Crystal, Method, Remark, n-type SBH [eV]
V₂AlC/InGaP₂(110) interface, ML-r2SCAN with HSE06 band edges, this method failed a lab check, 0.61
Zn/diamond(001) interface, ML-r2SCAN with HSE06 band edges, this method failed a lab check, 4.66
TaIr₃/AlGaN₂(101̄0) interface, ML-r2SCAN with HSE06 band edges, this method failed a lab check, 2.00
VB₂/Ge(110) interface, ML-r2SCAN with HSE06 band edges, this method failed a lab check, 0.51
HfRu/Ga₂AsP(001) interface, ML-r2SCAN with HSE06 band edges, this method failed a lab check, 0.91
IrSi/GaN(0001̄) interface, ML-r2SCAN with HSE06 band edges, this method failed a lab check, 0.58
VB₂/GaN(0001) interface, ML-r2SCAN with HSE06 band edges, this method failed a lab check, 1.34
ScNi2Ga on CdSe(000-1), ML-r2SCAN with HSE06 band edges, this method failed a lab check, -0.14
IrGa/Ga₂AsSb(110) interface, ML-r2SCAN with HSE06 band edges, this method failed a lab check, 0.11
ScB12 on β-Ga2O3(-201), ML-r2SCAN with HSE06 band edges, this method failed a lab check, -0.26
LaZn/H-terminated diamond(110) interface, ML-r2SCAN with HSE06 band edges, this method failed a lab check, 4.07
FeGe on Si(001), ML-r2SCAN with HSE06 band edges, this method failed a lab check, 0.47